Estimates, from a fitted model

For each compound: ML-estimated melting point [K]; ML-estimated Debye characteristic temperature [K]
SmSeF 1816 310
TlS3 642 160
Mg2Pd 1085 300
RbAlTe2 1065 140
AlFe3Cl12 519 200
Te5V4 1489 240
hexagonal Ti0.89Mn2.11 (P63/mmc, #194) 1605 460
I2O7 465 270
Tl3CuF5 767 170
ZnBBr5 399 130
ReO4 423 180
NCl2 235 160
ScNi3 1565 410
Ni2PbAg 1065 190
CsGdGeS4 1340 200
RbGaSe2 1065 170
SrWF6 970 270
tungsten(II) chloride 813 150
Sr9I38 616 110
Ca9Be2As3I9Cl4 1133 190
hafnium dinitride 2439 560
LaPd2 1627 220
AuPt 1593 210
La3Tl5 1395 150